Estimates for ideal, clean interfaces

## ZrIr3(100) (Pm-3m)/MgAu(111) (Pm-3m) interface
estimated r2SCAN+rVV10 results
work per unit area to separate the interface into two free surfaces: 3.5 J/m2

## Hf(10-11) (P63/mmc)/Dy(10-11) (P63/mmc) interface
estimated r2SCAN+rVV10 results
work per unit area to separate the interface into two free surfaces: 2.7 J/m2

## Ca(001)–Mg-terminated aluminium diboride-type MgB2(0001) interface
estimated r2SCAN+rVV10 results
remark: this method has passed no lab check, and failed one on pairs that react
reversible work per unit area to separate the interface into two free surfaces: 1.2 J/m2

## ScPdSb(100) (F-43m)/SnO2(100) (P42/mnm) interface
estimated r2SCAN+rVV10 results
work per unit area to separate the interface into two free surfaces: 1.4 J/m2

## Im-3m K(110) on P6/mmm BaAg5(0001)
estimated r2SCAN+rVV10 results
work per unit area to separate the interface into two free surfaces: 0.9 J/m2

## TaP(001) (I41md)/Pt2Si3(0001) (P63/mmc) interface
estimated r2SCAN+rVV10 results
work per unit area to separate the interface into two free surfaces: 4.4 J/m2

## Pm-3m Ni3Ge(100) on P42/mnm SnO2(100)
estimated r2SCAN+rVV10 results
remark: this method failed a lab check: work of separation
work per unit area to separate the interface into two free surfaces: 2.2 J/m2

## Rh(111) (Fm-3m)/HfW2(110) (Fd-3m) interface
estimated r2SCAN+rVV10 results
work per unit area to separate the interface into two free surfaces: 5.8 J/m2

## YSb(100) (Fm-3m)/MnGa(001) (P4/mmm) interface
estimated r2SCAN+rVV10 results
work per unit area to separate the interface into two free surfaces: 2 J/m2

## P63/mmc Lu(0001) on P63/mmc Ti2InN(0001)
estimated r2SCAN+rVV10 results
work per unit area to separate the interface into two free surfaces: 3.3 J/m2

## CoPt(100) (P4/mmm)/CdSe(110) (F-43m) interface
estimated r2SCAN+rVV10 results
remark: this method failed a lab check: work of separation
work per unit area to separate the interface into two free surfaces: 1.5 J/m2

## Cr2AlC(0001) (P63/mmc)/TiSi2(111) (Fddd) interface
estimated r2SCAN+rVV10 results
work per unit area to separate the interface into two free surfaces: 4.2 J/m2

## NaBr(110) (Fm-3m)/Pb3O4(100) (Pbam) interface
estimated r2SCAN+rVV10 results
work per unit area to separate the interface into two free surfaces: 0.4 J/m2

## NbTe2(20-1) (C2/m)/Ni2B(211) (I4/mcm) interface
estimated r2SCAN+rVV10 results
work per unit area to separate the interface into two free surfaces: 1.3 J/m2

## YGa2(11-20) (P6/mmm)/Rh(111) (Fm-3m) interface
estimated r2SCAN+rVV10 results
work per unit area to separate the interface into two free surfaces: 3.9 J/m2

## CsO(011) (Immm)/CsS(011) (Immm) interface
estimated r2SCAN+rVV10 results
work per unit area to separate the interface into two free surfaces: 0.2 J/m2

## P63/mmc La(0001) on Pm-3m ErMg(110)
estimated r2SCAN+rVV10 results
work per unit area to separate the interface into two free surfaces: 1.9 J/m2

## ZrSiS(001) (P4/nmm)/ZrO2(110) (Pca21) interface
estimated r2SCAN+rVV10 results
remark: this method failed a lab check: work of separation
work per unit area to separate the interface into two free surfaces: 0.5 J/m2

## PtCoO2(01-12) (R-3m)/Al(110) (Fm-3m) interface
estimated r2SCAN+rVV10 results
work per unit area to separate the interface into two free surfaces: 2.8 J/m2

## ZrRu(110) (Pm-3m)/IrGe4(10-11) (P3121) interface
estimated r2SCAN+rVV10 results
work per unit area to separate the interface into two free surfaces: 3.3 J/m2

## Cmc21 Bi2GeO5(100) on P4/nmm BaHCl(001)
estimated r2SCAN+rVV10 results
work per unit area to separate the interface into two free surfaces: 0.5 J/m2

## ZrH2(112) (I4/mmm)/MgO(100) (Fm-3m) interface
estimated r2SCAN+rVV10 results
remark: this method failed a lab check: work of separation
work per unit area to separate the interface into two free surfaces: 0.9 J/m2

## RbAu(110) (Pm-3m)/SrIn2P2(10-10) (P63/mmc) interface
estimated r2SCAN+rVV10 results
work per unit area to separate the interface into two free surfaces: 0.5 J/m2

## Pm-3m ZrIr3(100) on Cmcm CaAg(010)
estimated r2SCAN+rVV10 results
work per unit area to separate the interface into two free surfaces: 3 J/m2

## P4/mmm CoPt(001) on P63mc MoN(11-20)
estimated r2SCAN+rVV10 results
work per unit area to separate the interface into two free surfaces: 3.9 J/m2

## I4/mcm Ni2B(101) on R-3m NaYS2(10-14)
estimated r2SCAN+rVV10 results
remark: this method failed a lab check: work of separation
work per unit area to separate the interface into two free surfaces: 1.5 J/m2

## TaAs(001) (I41md)/B13C2(01-12) (R-3m) interface
estimated r2SCAN+rVV10 results
work per unit area to separate the interface into two free surfaces: 5.1 J/m2

## YbIn(110) (Pm-3m)/Ga2O3(01-12) (R-3c) interface
estimated r2SCAN+rVV10 results
remark: this method failed a lab check: work of separation
work per unit area to separate the interface into two free surfaces: 1.9 J/m2

## Be(0001)–δ-MoN-type MoN(0001) interface
estimated r2SCAN+rVV10 results
remark: this method has passed no lab check, and failed one on pairs that react
reversible work per unit area to separate the interface into two free surfaces: 3.7 J/m2

## Nb3Te4(10-10) (P63/m)/ZrTe(10-11) (P-6m2) interface
estimated r2SCAN+rVV10 results
work per unit area to separate the interface into two free surfaces: 1.6 J/m2

## BaZnF4(010) (Cmc21)/MgGeAs2(110) (I-42d) interface
estimated r2SCAN+rVV10 results
work per unit area to separate the interface into two free surfaces: 0.7 J/m2

## YRh2(111) (Fd-3m)/NdMg2(111) (Fd-3m) interface
estimated r2SCAN+rVV10 results
work per unit area to separate the interface into two free surfaces: 2.9 J/m2